# Values estimated by a neural network for materials that may not exist

## C(111) (diamond type) covered by Zr(0001)
ML-r²SCAN+rVV10 with HSE06 band edges results
Schottky barrier Φn: 4.0 eV

## Bi3Nb2Sc2O4F14 (space group C2/m)
ML-HSE06 results
valence-band hole effective mass: 6 m₀

## W2IrGaCa6O16 (space group P1), H_i center, at the chemical potential limit most favorable to the defect
ML-r²SCAN with HSE06 band edges results
remark: further charges may be stable
formation energy for EF in the middle of the band gap: 0.2 eV

## GaScLu3La3Ge12O36 (space group R-3), V_O⁰ center, O-rich chemical potentials
ML-r²SCAN results
formation energy: 4.4 eV